Estimates for ideal, clean interfaces

estimated r²SCAN+rVV10 gives hexagonal Re(0001) grown on tetragonal Nb4N5(100) a work of separation W_sep of 3 J m-2.
estimated r²SCAN+rVV10 gives bcc Ta(110) grown on cubic HoTl(100) a work of separation W_sep of 3.2 J m-2.
estimated r²SCAN+rVV10 gives rhombohedral PtTe(0001) grown on cubic TiIr3(110) a work of separation W_sep of 2.4 J m-2.
estimated r²SCAN+rVV10 gives marcasite-type CuSe2(101) grown on AuCu3-type TmIn3(100) a work of separation W_sep of 2.1 J m-2.
estimated r²SCAN+rVV10 predicts that Fm-3m Pt(100) on Fd-3m ZnAl2O4(110) (remark: this method failed a lab check: work of separation) has a work of separation W_sep of 1.6 J m-2.
estimated r²SCAN+rVV10 gives cubic RuAl(100) grown on half-Heusler DyNiSb(100) (remark: this method failed a lab check: work of separation) a work of separation W_sep of 3.7 J m-2.
estimated r²SCAN+rVV10 predicts that Re(0001) on TiAl-ended Ti3AlN(001) (antiperovskite structure) (remark: this method has passed no lab check, and failed one on pairs that react) has a work of separation W_sep of 4.2 J m-2.
estimated r²SCAN+rVV10 gives orthorhombic W2C(111) grown on α-V3S(101) a work of separation W_sep of 4.5 J m-2.
estimated r²SCAN+rVV10 predicts that cubic CaO(100) grown on tetragonal GeO2(110) has a work of separation W_sep of 0.7 J m-2.
estimated r²SCAN+rVV10 predicts that tetragonal Th2N2Te(103) grown on cubic Li2Te(111) has a work of separation W_sep of 0.7 J m-2.
estimated r²SCAN+rVV10 predicts that Fd-3m LuIr2(100) on R-3m KPrO2(10-14) (remark: this method failed a lab check: work of separation) has a work of separation W_sep of 1.3 J m-2.
estimated r²SCAN+rVV10 gives L12 Ni3Si(110) grown on aragonite-type LaBO3(101) (remark: this method failed a lab check: work of separation) a work of separation W_sep of 1.5 J m-2.
estimated r²SCAN+rVV10 gives orthorhombic Pt2Ge3(100) grown on bcc Ta(100) a work of separation W_sep of 4.4 J m-2.
estimated r²SCAN+rVV10 gives P63/mmc Zr(0001) on P-62m Pd2Si(10-10) a work of separation W_sep of 4.1 J m-2.
estimated r²SCAN+rVV10 gives cubic PbTiO3(110) grown on perovskite NdScO3(100) a work of separation W_sep of 2.8 J m-2.
estimated r²SCAN+rVV10 predicts that a Cr(110)/Mo2N(001) stack (remark: this method has passed no lab check, and failed one on pairs that react) has a work of separation W_sep of 4 J m-2.
estimated r²SCAN+rVV10 gives cubic NbC(100) grown on tetragonal YSi2(001) a work of separation W_sep of 1.3 J m-2.
estimated r²SCAN+rVV10 gives monoclinic SrBi2O4(100) grown on tetragonal ZrO2(001) a work of separation W_sep of 0.5 J m-2.
estimated r²SCAN+rVV10 predicts that fcc Rh(111) grown on hexagonal Ni3N(11-21) has a work of separation W_sep of 4.4 J m-2.
estimated r²SCAN+rVV10 gives CsCl-type SmRh(110) grown on orthorhombic PdGe(101) a work of separation W_sep of 2.6 J m-2.
estimated r²SCAN+rVV10 gives cubic SrTl(110) grown on fcc Cu(100) a work of separation W_sep of 2 J m-2.
estimated r²SCAN+rVV10 predicts that CsCl-type TmTl(110) grown on B2 YAg(110) has a work of separation W_sep of 2.2 J m-2.
estimated r²SCAN+rVV10 gives Pbam Ru5Si3(110) on P4/nmm AgLaOS(001) (remark: this method failed a lab check: work of separation) a work of separation W_sep of 2.1 J m-2.
estimated r²SCAN+rVV10 predicts that orthorhombic PtSi(101) grown on rhombohedral Ge4As2Te7(0001) (remark: this method failed a lab check: work of separation) has a work of separation W_sep of 1 J m-2.
estimated r²SCAN+rVV10 gives a Ta(110)/LaGaO3(100) stack (remark: this method failed a lab check: a work of adhesion's change between two substrates) a work of separation W_sep of 2.9 J m-2.
estimated r²SCAN+rVV10 gives AlB2-type YSi2(10-10) grown on cubic BaZrO3(110) (remark: this method failed a lab check: work of separation) a work of separation W_sep of 1.1 J m-2.
estimated r²SCAN+rVV10 predicts that R-3 CaSnO3(01-12) on Imma Zn2SnO4(101) [spinel (111)] has a work of separation W_sep of 1.7 J m-2.
estimated r²SCAN+rVV10 predicts that cubic PtAl(111) grown on antifluorite K2Te(111) (remark: this method failed a lab check: work of separation) has a work of separation W_sep of 0.7 J m-2.
estimated r²SCAN+rVV10 predicts that cubic YSb(100) grown on cubic HfPdSn(100) (remark: this method failed a lab check: work of separation) has a work of separation W_sep of 2.3 J m-2.
estimated r²SCAN+rVV10 gives cubic K2O(111) grown on cubic GaSb(111)A a work of separation W_sep of 1 J m-2.
estimated r²SCAN+rVV10 predicts that a Pd(001)/ε-TaN-structured TaN(10−11) stack (remark: this method has passed no lab check, and failed one on pairs that react) has a work of separation W_sep of 3.6 J m-2.
estimated r²SCAN+rVV10 gives a Cu(111)/Zr-terminated SrZrO3(010) stack (remark: this method failed a lab check: a work of adhesion's change between two substrates) a work of separation W_sep of 1.2 J m-2.